Machine-learning estimates, not calculations

Crystal, Space group, Case, Method, Remark, Result
wurtzite GaN, -, carbon on the gallium site paired with a nitrogen atom occupying a gallium site, ML-predicted HSE06, shallow levels aren't counted, location of ε(+1/0) above the valence band edge 2.4 eV
Y2O3, -, "+2 state of S on O moving with a neighbouring V_O, bixbyite", ML-r2SCAN, -, migration barrier 1.87 eV
α-quartz SiO2, P3221, complex of carbon replacing an oxygen atom and sodium in place of one silicon atom, estimated HSE06, shallow levels aren't counted, energy of the -2/-3 transition above the valence band top 6.13 eV
rutile GeO2, -, first-neighbour pair formed by the Se-on-O substitution and Cu at a site normally held by Ge, ML-HSE06, shallow levels aren't counted, thermodynamic charge transition level (+2/+1) from the valence band 0.88 eV
MgO, Fm-3m, "I_O-V_O pair, q = -1, rock-salt", surrogate r2SCAN, -, hopping barrier for long-range diffusion 4.98 eV
wurtzite AlN, -, nearest-neighbour pair of the Fe-on-Al substitution and the Zn-on-Al substitution, ML-predicted HSE06, -, binding energy for all-neutral constituents 0.34 eV
4H-SiC, -, extra Na atom between lattice sites and Be substituting for Si on neighbouring sites, surrogate HSE06, -, complex binding energy with E_F at mid-gap 1.7 eV
InGaZnO4, -, "diffusing Co interstitials in the 0 charge state, ordered crystalline", ML-estimated HSE06, -, migration barrier 0.4 eV
silicon, -, Ru interstitial [+1], surrogate HSE06, -, migration barrier 1.01 eV
ZrO2, P21/c, "substitutional Se on the O sublattice diffusing with a O vacancy [0], monoclinic", ML-r2SCAN, -, migration barrier 2.81 eV
m-HfO2, -, W on the Hf sublattice with Nb at a site normally held by Hf as its nearest neighbour, estimated HSE06, shallow levels aren't counted, transition level above valence band (-1/-2) 5.1 eV
"Hf0.5Zr0.5O2 in hafnia's polar orthorhombic form, with Hf and Zr in alternate (001) planes", -, Ba_Hf-Ca_Hf pair, ML-predicted HSE06, -, association energy for Ba_Hf(0) + Ca_Hf(-2) → Ba_Hf–Ca_Hf(-2) 0.52 eV
zinc-blende ZnS, F-43m, As on S's site next to Ba on Zn's site, ML-HSE06, -, neutral binding energy 0.12 eV
zinc-blende AlAs, -, Br(i) with charge -1, estimated r2SCAN, -, migration barrier 1.15 eV
bixbyite In2O3, -, calcium substituting for indium paired with a H_i interstitial, ML-estimated HSE06, -, binding energy (positive if they attract) (Fermi level at mid-gap) 0.74 eV
β-Ga2O3, -, K_i-O_i pair, ML-predicted HSE06, shallow levels aren't counted, transition level above valence band (+1/-1) 2.67 eV